Predictions of a model fitted to DFT (not first-principles results).

Compound & Symmetry & Case & Method & Remark & Result \\
\hline
MgZn4S5 & P3m1 & Al on Zn's site & ML-HSE06 & further charges may be stable & (1+/0) level relative to the valence band maximum 3.43 eV \\
amorphous Al–Si–Y–O–N (13.4 at.% Al, 13 at.% Si, 11.8 at.% Y, 58.1 at.% O and 3.7 at.% N) & - & - & ML-r2SCAN & a learned potential made the glass & E_form -3.15 eV/atom \\
ErHS & C222₁, #20 & - & ML-r2SCAN & - & incompressibility 99 GPa \\
KCuF₆ & P2₁/c, #14 & at 300 K & ML-r2SCAN & - & isotope-pure lattice thermal conductivity (LTC) 1.09 W/(m·K) \\